Estimated by a model fitted to DFT

cubic BeS (100)/rhombohedral NiTiO3 (10-11) junction
functional: estimated r2SCAN+rVV10
work of separation: 1.7 J m⁻²

fluorite-type CoSi2 (110)/Ru (0001) interface
functional: estimated r2SCAN+rVV10
remark: this method has passed no lab check, and failed one on pairs that react
work of separation: 4.6 J m⁻²

fcc Pd (100)/orthorhombic CaCl2 (100) junction
functional: estimated r2SCAN+rVV10
remark: this method failed a lab check: work of separation
work of separation: 0.7 J m⁻²

Cmcm ScSi(111) on I-42m Ag2ZnSnS4(103)
functional: estimated r2SCAN+rVV10
remark: this method failed a lab check: work of separation
work of separation: 1.7 J m⁻²

orthorhombic CoB (110)/cubic HfRu (111) junction
functional: estimated r2SCAN+rVV10
work of separation: 5.3 J m⁻²

cubic LaMg (110)/orthorhombic FeB (001) junction
functional: estimated r2SCAN+rVV10
work of separation: 2.7 J m⁻²

cubic ZrC (100)/orthorhombic NiSi (001) junction
functional: estimated r2SCAN+rVV10
work of separation: 3 J m⁻²

Fm-3m TiC(100) on Fm-3m Pd(100)
functional: estimated r2SCAN+rVV10
work of separation: 3.1 J m⁻²